Machine-learning estimates, not calculations

crystal & method & remark & result \\
\hline
Pd(111) on N-ended Ta2N(11−21) (ε-Fe2N structure) & ML-estimated r²SCAN+rVV10 & this method has passed no lab check, and failed one on pairs that react & ideal work of separation (W_sep) 3.01 J/m² \\
film of Fm-3m ThSe(100) on I4_1/a SrWO4(001) & ML-estimated r²SCAN+rVV10 & this method failed a lab check: work of separation & separation work 0.85 J/m² \\
film of I-43m Li3NbO4(110) on I-42d AgInSe2(110) & ML-estimated r²SCAN+rVV10 & - & separation work 0.63 J/m² \\
film of I4/mcm W5Si3(110) on P-6m2 ZrTe(11-20) & ML-estimated r²SCAN+rVV10 & - & separation work 2.61 J/m² \\
film of I-42d AgGaTe2(101) on Fm-3m Li2Te(110) & ML-estimated r²SCAN+rVV10 & - & separation work 0.33 J/m² \\
film of Cmc2_1 K2Se3(010) on Pm-3m KMgF3(100) & ML-estimated r²SCAN+rVV10 & - & separation work 0.57 J/m² \\
film of Fm-3m TaC(100) on P4/nmm BaHI(001) & ML-estimated r²SCAN+rVV10 & this method failed a lab check: work of separation & separation work 0.38 J/m² \\
film of I4/mmm MoSi2(101) on P6_3/mmc Ru(0001) & ML-estimated r²SCAN+rVV10 & - & separation work 4.57 J/m² \\
film of Pbcn FeAl3Si2(001) on Fm-3m PbS(100) & ML-estimated r²SCAN+rVV10 & this method failed a lab check: work of separation & separation work 1.44 J/m² \\
film of P4_2/mnm RuO2(100) on Pm-3m Fe4N(110) & ML-estimated r²SCAN+rVV10 & - & separation work 3.64 J/m² \\
film of Cmc2_1 WP2(010) on P4_2/mbc SeO2(100) & ML-estimated r²SCAN+rVV10 & this method failed a lab check: work of separation & separation work 0.56 J/m² \\
film of Pm-3m ZrRh3(110) on Fdd2 Sr3As4(010) & ML-estimated r²SCAN+rVV10 & this method failed a lab check: work of separation & separation work 2.65 J/m² \\
Ta(110)/O-terminated delafossite-type PdCoO2(0001) interface & ML-estimated r²SCAN+rVV10 & this method has passed no lab check, and failed one on pairs that react & ideal work of separation (W_sep) 5.41 J/m² \\
Sn(100)/rutile-type ZnF2(110) interface & ML-estimated r²SCAN+rVV10 & this method failed a lab check: a work of adhesion's change between two substrates & ideal work of separation (W_sep) 0.43 J/m² \\
film of I4/mcm Hf2Si(001) on I4/mcm Zr2Si(001) & ML-estimated r²SCAN+rVV10 & - & separation work 5.04 J/m² \\
film of Cmcm HfSi2(010) on P6_3/mmc Mg(10-10) & ML-estimated r²SCAN+rVV10 & - & separation work 2.19 J/m² \\
film of Pm-3m YZn(100) on I4/mmm NbPd3(001) & ML-estimated r²SCAN+rVV10 & - & separation work 3.48 J/m² \\
film of P4/mmm TiAlN2(001) [rock salt (100)] on Pm-3m ScPt3(111) & ML-estimated r²SCAN+rVV10 & - & separation work 3.18 J/m² \\
film of Pm-3m ThTe(110) on Pm-3n Nb3Te(110) & ML-estimated r²SCAN+rVV10 & - & separation work 2.67 J/m² \\
film of Fd-3m Si(100) on P-4m2 Ga2AsP(001) [zincblende (100)] & ML-estimated r²SCAN+rVV10 & - & separation work 1.8 J/m² \\
film of P6_3/mmc SrIn2P2(0001) on Ibam Ba2ZnBi2(110) & ML-estimated r²SCAN+rVV10 & - & separation work 1.03 J/m² \\
Cmcm CaTi2O4(001) on R-3c GaBO3(10-11) & ML-estimated r²SCAN+rVV10 & this method failed a lab check: work of separation & separation work 2.09 J/m² \\
Sn(100)/fluorite-type PbF2(111) interface & ML-estimated r²SCAN+rVV10 & this method failed a lab check: a work of adhesion's change between two substrates & ideal work of separation (W_sep) 0.44 J/m² \\
film of Pm-3m CsPbBr3(110) on I-42d CdGeAs2(110) & ML-estimated r²SCAN+rVV10 & - & separation work 0.37 J/m² \\
film of Pnnm Pd2B(010) on Fm-3m KH(110) & ML-estimated r²SCAN+rVV10 & this method failed a lab check: work of separation & separation work 1.49 J/m² \\
film of I4/mmm TiH2(112) on Fm-3m NaCl(110) & ML-estimated r²SCAN+rVV10 & this method failed a lab check: work of separation & separation work 0.7 J/m² \\
film of I4_1md NbAs(103) on Fm-3m AgBr(110) & ML-estimated r²SCAN+rVV10 & this method failed a lab check: work of separation & separation work 0.85 J/m² \\
Cmcm VB(010) on I4/mcm V5Si3(100) & ML-estimated r²SCAN+rVV10 & - & separation work 5.28 J/m² \\
film of Fm-3m Rh(111) on Pnnm Pd2B(010) & ML-estimated r²SCAN+rVV10 & - & separation work 3.7 J/m² \\
Au(111) on Ta2B(101) (CuAl2 structure) & ML-estimated r²SCAN+rVV10 & this method has passed no lab check, and failed one on pairs that react & ideal work of separation (W_sep) 3.52 J/m² \\
film of R-3m As(0001) on Fm-3m CaF2(111) & ML-estimated r²SCAN+rVV10 & this method failed a lab check: work of separation & separation work 0.35 J/m² \\
P4/mmm TiAl(101) on R-3m Ca2PI(0001) & ML-estimated r²SCAN+rVV10 & this method failed a lab check: work of separation & separation work 0.4 J/m² \\